To the reader: each result here is what a machine-learned model estimates the named functional would give, not a calculation or measurement. Some random noise has been added.

In the case of the CoAl(110)-on-C54-structured TiSi2(111) interface carrying B at an areal density of 3.3 nm^-2 (remark: not checked against measurements), the separation energy per unit area (after relaxation, impurity kept on the side that minimizes the energy) from ML-r2SCAN is 2.9 J/m2.
With ML-r²SCAN+rVV10, the relaxed separation work (lower of the values for leaving the impurity on the film or on the substrate) for a film of Ag(111) on Ta3N5(011) with H at 0.93 monolayer coverage at the interface (remark: this method failed its lab check) is 0.4 J/m2.
The ML-r2SCAN functional places the relaxed work of separation (cost per unit area of detaching the film, with the impurity on the more favourable face) for the Bi(0001)/Ti-terminated TiB2(0001) boundary decorated with an amount of B equivalent to 1.71 ML (remark: not checked against measurements) at about 1.2 J/m2.
The separation energy per unit area (after relaxation, impurity kept on the side that minimizes the energy) for the Ru(0001)/B-terminated VB2(0001) interface with 9.3 atoms of Mg per square nanometre (remark: not checked against measurements), according to ML-r2SCAN, is about 2.5 J/m2.
Our ML-r2SCAN estimate of the relaxed adhesion energy (work per area to split the interface, minimized over which surface keeps the impurity) for the Pt(111)/ZnO(11-20) junction incorporating 2.3e14 C atoms per square centimetre (remark: not checked against measurements) is about 1.42 J/m2.
Note that the ML-r²SCAN+rVV10 impurity-modified work of separation for a film of In(101) on TiSi(210) with Cr at 0.40 monolayer coverage at the interface (remark: this method has passed no lab check, and failed one on pairs that react) is 2.1 J/m2.
For the relaxed work of separation of an interface holding 1.2e15 H atoms per square centimetre between Rh(111) and PtSi(011) (remark: this method has passed no lab check, and failed one on pairs that react), ML-r²SCAN+rVV10 yields 2.2 J/m2.
If you need the work of separation after relaxation for the interface between Ce(111) and C54-structured TiSi2(111) containing C impurities at 1.3e15 cm⁻² (remark: not checked against measurements), ML-r2SCAN gives about 1.15 J/m2.
What does ML-r²SCAN+rVV10 give for the work of separation after relaxation of Ru(0001) deposited over 0.85 ML of Al on MoO2(100) (remark: this method has passed no lab check, and failed one on pairs that react)? 2.64 J/m2.
The entry for La(111) on PdSi(011) with Si at 6.0 atoms per nm² between them (remark: not checked against measurements) records the ML-r2SCAN relaxed work of separation (cost per unit area of detaching the film, with the impurity on the more favourable face) as 1.8 J/m2.
Q: What is the ML-r²SCAN+rVV10 work of separation after relaxation for the Ir(001)/VN(110) interface with 0.80 ML of N (remark: this method has passed no lab check, and failed one on pairs that react)? A: 2.95 J/m2.
The predicted work of adhesion (energy per area to part the interface into relaxed surfaces, leaving the impurity where the energy is lower) for TiN(001) in contact with LaAlO3(11-20) across an interface containing an amount of Cl equivalent to 0.44 ML (remark: this method failed a lab check: a work of adhesion's change between two substrates), using ML-r²SCAN+rVV10, is about 0.60 J/m2.
The work of separation obtained with ML-r2SCAN for an interface holding 8.0 Cr atoms per square nanometre between Ru(0001) and CdF2(111) (remark: not checked against measurements) is about 1.6 J/m2.
